About these data: all values are estimated by a machine-learned model of the named method and are neither calculated nor measured. Some random noise has been added.

With exchange and correlation described by surrogate r²SCAN+rVV10, the work of separation after relaxation for an overlayer of Ni(001) on CaF2(111) (fluorite structure) with boron at 11.2 atoms per nm² at the buried interface (remark: this method failed a lab check: a work of adhesion's change between two substrates) is 0.4 J/m^2.
Density functional theory with surrogate r²SCAN+rVV10 puts the work of separation (relaxed, with the impurity staying on whichever surface gives the lower energy) for B-terminated HfB2(0001) (aluminium diboride structure) covered first with 13.5 atoms/nm² of aluminum and then with Al(111) (remark: this method has passed no lab check, and failed one on pairs that react) at 2.3 J/m^2.
Going by surrogate DFT (r2SCAN), the impurity-modified work of separation for Cr(110) on MgO(110) (rock salt structure) with an amount of boron equivalent to 0.17 ML where the two meet (remark: not checked against measurements) should be about 2.41 J/m^2.
We report the surrogate DFT (r2SCAN) work of separation (relaxed, with the impurity staying on whichever surface gives the lower energy) for the Ag(001)-on-Ga2O3(100) (β-gallia structure) interface carrying 4.3 atoms/nm² of manganese (remark: not checked against measurements) as 0.9 J/m^2.
Estimated relaxed work of separation for the Cr(110)-on-TiN(110) (rock salt structure) interface carrying an amount of zirconium equivalent to 0.42 ML (remark: not checked against measurements) (surrogate DFT (r2SCAN)): about 3.49 J/m^2.
The impurity-modified work of separation for the Pd(001)/SnO2(101) (rutile structure) stack with 7.4 atoms/nm² of zirconium between the layers (remark: this method failed a lab check: a work of adhesion's change between two substrates), according to surrogate r²SCAN+rVV10, is 4.0 J/m^2.
